| Formula | Functional | Remark | Work of separation W_sep [J/m²] |
|---|---|---|---|
| I-42d AgAlSe2(101) on Pnma BiCuS2(001) | ML-r2SCAN+rVV10 | this method failed a lab check | 0.54 |
| Pmc21 ScAlN2(110) [wurtzite (10-10)] on Pa-3 PtP2(110), fit 2 | ML-r2SCAN+rVV10 | this method failed a lab check | 1.94 |
| NiSb(0001) on a SnO2(110) substrate | ML-r2SCAN+rVV10 | this method failed a lab check | 1.97 |
| Fd-3m YIr2(111) on P63/mmc Dy(0001) | ML-r2SCAN+rVV10 | this method failed a lab check | 3.71 |
| P-6m2 ZrTe(10-11) on P63mc ZnO(0001)B, fit 2 | ML-r2SCAN+rVV10 | this method failed a lab check | 3.02 |
| hexagonal C(0001) on a ScNiBi(110) substrate | ML-r2SCAN+rVV10 | this method failed a lab check | 0.38 |
| CdZnTe2(100) [zincblende (110)] on a TiCoSb(110) substrate | ML-r2SCAN+rVV10 | this method failed a lab check | 1.75 |
| NiTe2(0001) on a Cu(111) substrate, lattice match 2 | ML-r2SCAN+rVV10 | this method failed a lab check | 1.63 |
| Nd2O3(0001) on a BaO2(001) substrate | ML-r2SCAN+rVV10 | this method failed a lab check | 0.71 |
| Pnnm RuSb2(101) on F-43m AlSb(110) | ML-r2SCAN+rVV10 | this method failed a lab check | 1.34 |
| P-62m Pd2Si(10-10) on F-43m CdS(110), fit 2 | ML-r2SCAN+rVV10 | this method failed a lab check | 1.18 |
| AgLaOS(001) on a NdAlO3(10-14) substrate | ML-r2SCAN+rVV10 | this method failed a lab check | 0.92 |
| NbO(100) on an AgLaOS(102) substrate | ML-r2SCAN+rVV10 | this method failed a lab check | 2.26 |
| Na(111) on a SrO(100) substrate | ML-r2SCAN+rVV10 | this method failed a lab check | 0.36 |
| CuGaSe2(110) on a HfS2(0001) substrate | ML-r2SCAN+rVV10 | this method failed a lab check | 0.23 |
| Pmc21 ScAlN2(110) [wurtzite (10-10)] on Pnma PdSi(101) | ML-r2SCAN+rVV10 | this method failed a lab check | 2.14 |